Approximate values from a learned model for materials that may not exist (not first-principles results):

[ML-DFT (r2SCAN)] monoclinic Tl2AgGa3Al4S12 (P2_1/c): κL (avg., isotopically pure, 300 K, r2SCAN-BTE) = 0.43 W m⁻¹ K⁻¹
[ML-r2SCAN+rVV10] triclinic Li4CaAlP4 (P1), temp. 300 K: monoisotopic lattice thermal conductivity = 3.8 W m⁻¹ K⁻¹
[ML-DFT (r2SCAN)] orthorhombic BaLi2Ca2Cu4O10 (Cmmm), temp. 300 K: monoisotopic lattice thermal conductivity = 5.3 W m⁻¹ K⁻¹
[ML-DFT (r2SCAN)] monoclinic Ba2Cu2P2Te2O13 (C2/c), temp. 300 K: monoisotopic lattice thermal conductivity = 1.34 W m⁻¹ K⁻¹
[ML-DFT (r2SCAN)] cubic MgCu3Ti4O12 (Im-3), temp. 300 K: monoisotopic lattice thermal conductivity = 3.6 W m⁻¹ K⁻¹
[ML-DFT (r2SCAN)] rhombohedral Fe3O3(AsO4) (R3m): κL (avg., isotopically pure, 300 K, r2SCAN-BTE) = 4.6 W m⁻¹ K⁻¹
[ML-r2SCAN+rVV10] orthorhombic Ge5Se4S (Pnma), temp. 300 K: monoisotopic lattice thermal conductivity = 3.3 W m⁻¹ K⁻¹
[ML-r2SCAN+rVV10] orthorhombic BaPbSe2 (Pmm2), temperature: 300: κL (avg., isotopically pure, 300 K, r2SCAN-BTE) = 1.52 W m⁻¹ K⁻¹
[ML-DFT (r2SCAN)] trigonal NaThAgAs2 (P3m1), temp. 300 K: monoisotopic lattice thermal conductivity = 1.86 W m⁻¹ K⁻¹
[ML-r2SCAN+rVV10] Cs5Rb2NaScBi2Sb8 (Pc), at 300 K: monoisotopic lattice thermal conductivity = 0.248 W m⁻¹ K⁻¹
[ML-DFT (r2SCAN)] orthorhombic CsFe4Te4 (Pmmm), temp. 300 K: monoisotopic lattice thermal conductivity = 0.98 W m⁻¹ K⁻¹
[ML-DFT (r2SCAN)] orthorhombic KSrVMo2O10 (P2_12_12_1), temp. 300 K: monoisotopic lattice thermal conductivity = 0.78 W m⁻¹ K⁻¹
[ML-r2SCAN+rVV10] tetragonal SiTe2 (I-42d), temp. 300 K: monoisotopic lattice thermal conductivity = 3.3 W m⁻¹ K⁻¹
[ML-DFT (r2SCAN)] monoclinic Cs3Sr6Y5Al4Se6O33 (P2_1/c), temp. 300 K: monoisotopic lattice thermal conductivity = 1.58 W m⁻¹ K⁻¹
[ML-DFT (r2SCAN)] monoclinic Cd3In6Sn3B2As2O26 (P2_1/m), temp. 300 K: monoisotopic lattice thermal conductivity = 2.64 W m⁻¹ K⁻¹
[ML-r2SCAN+U] Mn2Al2FeBiO10 (Pbam), at 300 K: monoisotopic lattice thermal conductivity = 7.8 W m⁻¹ K⁻¹
[ML-DFT (r2SCAN)] monoclinic Mo(SeO3)2 (P2_1/c), temp. 300 K: monoisotopic lattice thermal conductivity = 2.76 W m⁻¹ K⁻¹
[ML-r2SCAN+U] double perovskite Ba2NiWO6, temp. 300 K: monoisotopic lattice thermal conductivity = 6.8 W m⁻¹ K⁻¹
[ML-DFT (r2SCAN)] orthorhombic LaYGa2Cu3MoO12 (Fddd), temp. 300 K: monoisotopic lattice thermal conductivity = 3.5 W m⁻¹ K⁻¹
[ML-DFT (r2SCAN)] orthorhombic HgTiMoO6 (Pbcn), temperature: 300: κL (avg., isotopically pure, 300 K, r2SCAN-BTE) = 1.99 W m⁻¹ K⁻¹
[ML-r2SCAN+rVV10] Rb2YScSe4 (C2/c), at 300 K: monoisotopic lattice thermal conductivity = 2.12 W m⁻¹ K⁻¹
[ML-DFT (r2SCAN)] Si2ON2 (Aea2), at 300 K: monoisotopic lattice thermal conductivity = 78 W m⁻¹ K⁻¹
[ML-DFT (r2SCAN)] Zn3Cd3In2Se4S5 (P63/m), at 300 K: monoisotopic lattice thermal conductivity = 3.8 W m⁻¹ K⁻¹
[ML-r2SCAN+rVV10] orthorhombic Mg2Sc2Sn7Se19 (Pnma): κL (avg., isotopically pure, 300 K, r2SCAN-BTE) = 1.65 W m⁻¹ K⁻¹
[ML-DFT (r2SCAN)] rhombohedral SrSnSe2 (R-3m), temperature: 300: κL (avg., isotopically pure, 300 K, r2SCAN-BTE) = 1.28 W m⁻¹ K⁻¹
[ML-r2SCAN+rVV10] monoclinic In4Te7Se3 (Pm): κL (avg., isotopically pure, 300 K, r2SCAN-BTE) = 1.32 W m⁻¹ K⁻¹
[ML-DFT (r2SCAN)] rhombohedral Lu3LaS6 (R3), temperature: 300: κL (avg., isotopically pure, 300 K, r2SCAN-BTE) = 3.9 W m⁻¹ K⁻¹
[ML-r2SCAN+rVV10] monoclinic Bi2ScO4Cl (C2/m), temp. 300 K: monoisotopic lattice thermal conductivity = 4.6 W m⁻¹ K⁻¹
[ML-DFT (r2SCAN)] monoclinic LiSn2As3 (Cc), temp. 300 K: monoisotopic lattice thermal conductivity = 8.2 W m⁻¹ K⁻¹
[ML-r2SCAN+rVV10] rhombohedral Be2PoSe (R3m), temperature: 300: κL (avg., isotopically pure, 300 K, r2SCAN-BTE) = 44 W m⁻¹ K⁻¹
[ML-DFT (r2SCAN)] NaScTe2 (P63mc), temperature: 300: κL (avg., isotopically pure, 300 K, r2SCAN-BTE) = 2.00 W m⁻¹ K⁻¹
[ML-r2SCAN+rVV10] trigonal MgZnTe2 (P3_221): κL (avg., isotopically pure, 300 K, r2SCAN-BTE) = 2.31 W m⁻¹ K⁻¹